{"formula": "TlPd2TiO5", "sg": "#74", "case": "(100) face", "xc": "ML-GGA-PBEsol", "surface energy γ [J/m2]": 0.79}
{"formula": "DyAgAl", "sg": "#189", "xc": "ML-r²SCAN", "remark": "4f levels left out", "predicted VBM–CBM gap [eV]": 0.00}